a-SiAlON (32.4 at.% Si, 3.6 at.% Al, 51.9 at.% O and 12.2 at.% N) / ML-r2SCAN (remark: a learned potential made the glass) / formation energy -2.50 eV/atom